Estimated by a model fitted to DFT

Formula, Space group, System, Functional, Remark, Result
θ-Al2O3, -, nearest-neighbor pair of rhenium at an aluminum site and substitutional phosphorus on the aluminum sublattice, surrogate HSE06, shallow levels aren't counted, location of ε(+2/+1) above the valence band edge 4.07 eV
β-Ga2O3, C2/m, nearest-neighbor pair of substitutional Mo on the Ga sublattice and a Hf atom occupying a Ga site, ML-HSE06, shallow levels aren't counted, transition level above valence band (+2/+1) 2.75 eV
rock-salt MgO, -, single Sc atom replacing Mg with Hf occupying one Mg site as its nearest neighbour, surrogate HSE06, shallow levels aren't counted, transition level for 0/-1 relative to the VBM 6.39 eV
rutile TiO2, -, nearest-neighbor pair of an O_i interstitial and Si replacing a Ti atom, surrogate HSE06, shallow levels aren't counted, ε(+2/+1) referenced to the valence band edge 0.67 eV
YF3, -, "interstitial Pd atom, q = +2, orthorhombic", ML-estimated HSE06, -, migration barrier 1.7 eV
monoclinic ZrO2, -, "complex of substitutional Cd on the Zr sublattice and an extra, interstitial F atom", estimated HSE06, shallow levels aren't counted, "+1/0 level, VBM-referenced 0.42 eV"
bixbyite Sc2O3, -, Si_O-Co_i complex, ML-HSE06, -, pair binding energy (Si_O(+4) + Co_i(+1) → Si_O–Co_i(+5)) -0.21 eV
alpha-quartz SiO2, -, Ca_Si-Ge_Si complex, ML-HSE06, shallow levels aren't counted, +2/+1 charge-state transition energy above the VBM 0.12 eV
HfSiO4, I41/amd, O interstitial beside a Sb_Hf substitution, estimated HSE06, -, binding energy when E_F lies at the conduction band's bottom -0.84 eV
diamond (C), -, complex of aluminum substituting for carbon and a chromium atom at an interstitial site, ML-estimated HSE06, shallow levels aren't counted, "+1/0 level, VBM-referenced 3.06 eV"
SiC, P63mc, "migration of interstitial Ba, 4H, charge +2", ML-predicted r2SCAN, -, hopping barrier for long-range diffusion 2.38 eV
zinc-blende GaAs, -, Nb at a site normally held by Ga and the Mo-on-Ga substitution side by side, ML-HSE06, -, binding energy at E_F = mid-gap 0.25 eV
HfO2, Pca21, Mo occupying one Hf site in the first coordination shell of Sc at a site normally held by Hf, surrogate HSE06, -, binding energy for all-neutral constituents 2.74 eV
HfZrO4, Pc, "Si substituting for Zr paired with a N_i interstitial, an ordered alloy", surrogate HSE06, shallow levels aren't counted, CBM-referenced depth of ε(+5/+3) 4.54 eV
beta-Si3N4, P63/m, nearest-neighbour configuration of an extra Mn atom between lattice sites and a single O interstitial, ML-HSE06, -, pair binding energy for a Fermi level at the conduction band's bottom -0.14 eV
silicon, -, phosphorus on the silicon site next to interstitial copper, ML-estimated HSE06, -, energy released by the reaction P_Si(+1) + Cu_i(0) → P_Si–Cu_i(+1) 0.05 eV
ZnTe, -, "S in interstitial configuration [+2], zinc-blende", ML-predicted HSE06, -, rate-limiting migration barrier 0.79 eV
hexagonal La2O3, P-3m1, F occupying one O site paired with Ca occupying one La site at nearest-neighbour distance, surrogate HSE06, shallow levels aren't counted, 0/-2 level relative to the VBM 5.12 eV
wurtzite AlN, -, Sc on Al's site next to Ta on Al's site, ML-HSE06, -, binding energy of the +1 complex 0.28 eV
CdTe, F-43m, "N_Te + V_Te complex in the -1 charge state, zinc-blende", ML-predicted r2SCAN, -, migration energy 1.83 eV
wurtzite GaN, -, Cd on Ga's site next to W on Ga's site, ML-estimated HSE06, -, energy gain upon Cd_Ga(-1) + W_Ga(+3) → Cd_Ga–W_Ga(+2) 1.47 eV
InGaZnO4, P2/m, "B_Zn-Sn_In complex, an ordered alloy", ML-estimated HSE06, -, neutral-state association energy -0.28 eV
CaF2, Fm-3m, nitrogen substituting for fluorine paired with substitutional tungsten on the calcium sublattice, surrogate HSE06, shallow levels aren't counted, transition level below conduction band (+5/+4) 8.28 eV
tetragonal SrTiO3, -, Hf on Sr's site next to Sb on Ti's site, ML-predicted HSE06, -, "complex binding energy, Hf_Sr(0) + Sb_Ti(0) → Hf_Sr–Sb_Ti(0) 0.06 eV"
cubic Y2O3, Ia-3, Ag atom occupying an Y site next to a S atom occupying an O site, ML-HSE06, -, binding energy (positive if they attract) (Ag_Y(0) + S_O(+2) → Ag_Y–S_O(+2)) 3.42 eV
wurtzite ZnO, -, Be_Zn-Ga_O complex, ML-estimated HSE06, -, "complex binding energy, Be_Zn(0) + Ga_O(+3) → Be_Zn–Ga_O(+3) 1.26 eV"
rhombohedral LaAlO3, -, Mo on Al's site next to a vacancy of O, surrogate HSE06, -, complex binding energy for total charge +1 1.08 eV
"In0.5Ga0.5As, with In and Ga in alternate (001) planes (the real alloy is mostly random)", -, B on In's site next to Cu on Ga's site, ML-estimated HSE06, shallow levels aren't counted, 0/-1 ionization level above the VBM 0.06 eV
bulk 2H-WSe2, -, Te on Se's site next to interstitial O, ML-predicted HSE06, -, binding energy (positive if they attract) (Te_Se(0) + O_i(-2) → Te_Se–O_i(-2)) 0.04 eV
zinc-blende ZnSe, F-43m, complex of substitutional C on the Zn site and a single C atom replacing Se at nearest-neighbour separation, ML-estimated HSE06, -, binding energy (positive if they attract) (C_Se(-1) + C_Zn(+2) → C_Se–C_Zn(+1)) 2.04 eV
orthorhombic Si2N2O, -, substitutional W on the Si sublattice beside O on the N site, ML-HSE06, -, binding energy of the pair in charge state +3 -1.72 eV
InP, -, "+2 state of Ru interstitial, zinc-blende", ML-predicted HSE06, -, migration barrier 1.43 eV